Estimates for ideal, clean interfaces

Formula; Functional; Remark; Result
CrB-type NiB(110)/hexagonal PtSb(10-10) junction; ML-r2SCAN+rVV10; -; interface separation energy 1.8 J m⁻²
hexagonal TaB2(0001)/monoclinic TaSb2(10-1) junction; ML-r2SCAN+rVV10; -; interface separation energy 2.7 J m⁻²
tetragonal TiGa3(001)/monoclinic HfS3(001) junction; ML-r2SCAN+rVV10; this method failed a lab check: work of separation; interface separation energy 1.4 J m⁻²
CuAu(101)/CoSi2(110) (fluorite type) interface; ML-r2SCAN+rVV10; this method has passed no lab check, and failed one on pairs that react; work of interfacial separation per unit area 2.7 J m⁻²
Im-3m Na(110) on P-31m Ta2N(0001); ML-r2SCAN+rVV10; -; interface separation energy 1.7 J m⁻²
trigonal TiS2(0001)/tetragonal BaZrN2(001) junction; ML-r2SCAN+rVV10; -; interface separation energy 1 J m⁻²
trigonal CaZn2P2(0001)/trigonal CaI2(0001) junction; ML-r2SCAN+rVV10; -; interface separation energy 0.2 J m⁻²
trigonal IrGe4(10-11)/hexagonal CuS(0001) junction; ML-r2SCAN+rVV10; -; interface separation energy 1.4 J m⁻²
MAX-phase Zr2InN(0001)/monoclinic BiO2(100) junction; ML-r2SCAN+rVV10; this method failed a lab check: work of separation; interface separation energy 7.3 J m⁻²
Cmcm SrSn(001) on P63mc AlN(10-10); ML-r2SCAN+rVV10; this method failed a lab check: work of separation; interface separation energy 1.2 J m⁻²
CsCl-type NdCd(110)/cubic LaCd(100) junction; ML-r2SCAN+rVV10; -; interface separation energy 1.8 J m⁻²
CsCl-type NdCd(100)/monoclinic SrNb2O6(010) junction; ML-r2SCAN+rVV10; this method failed a lab check: work of separation; interface separation energy 2 J m⁻²
Fm-3m Pd(110) on Pnma YCuS2(001); ML-r2SCAN+rVV10; this method failed a lab check: work of separation; interface separation energy 1.4 J m⁻²
Y(0001)/Y-terminated YB2(0001) (aluminium diboride type) interface; ML-r2SCAN+rVV10; this method has passed no lab check, and failed one on pairs that react; work of interfacial separation per unit area 1.9 J m⁻²
cubic NiAl(110)/hexagonal WC(11-20) junction; ML-r2SCAN+rVV10; -; interface separation energy 3.6 J m⁻²
Co(0001)/ZnAl2O4(001) (spinel type) interface; ML-r2SCAN+rVV10; this method failed a lab check: a work of adhesion's change between two substrates; work of interfacial separation per unit area 1.3 J m⁻²